Surrogate-model predictions

ML-HSE06 predicts that S on O's site next to interstitial N in hexagonal La2O3 (P-3m1) has a binding energy for E_F pinned at mid-gap of 0.53 eV.